Calculated results with some random noise added

Formula  Symmetry  Case  Theory  Remark  Result
HfSiO4 (hafnium silicate)  I4_1/amd, tetragonal  zinc hopping between interstitial positions, zircon-type, neutral charge state  approximate r2SCAN  -  E_mig along [0 0 1] 0.23 eV
BAs (boron arsenide)  F-43m, cubic  titanium hopping between interstitial positions, zinc-blende, 1+ charge state, unpaired electrons: 3  approximate HSE06  If the spin changes on the way, to 1 unpaired electrons, the barrier in r2SCAN could be as low as 2.75 eV; If the spin changes on the way, to 1 unpaired electrons, the barrier in HSE06 could be as low as 2.76 eV  migration barrier in all three dimensions 3.65 eV
InP  F-43m  Ru migration by the interstitial mechanism, zinc-blende, charge +1, unpaired electrons: 3  approximate r2SCAN  The search reached its limit of time before it had tried every likely hop, so a lower path is likelier than usual  migration barrier in all three dimensions 0.31 eV
WS2 (tungsten disulfide)  P6_3/mmc, hexagonal  argon hopping between interstitial positions, bulk 2H, neutral charge state  approximate r2SCAN  r2SCAN's barrier changed by -0.38 eV from the smaller supercell to the larger, so it may not be converged in the cell's size  (0 0 1) in-plane migration barrier 1.7 eV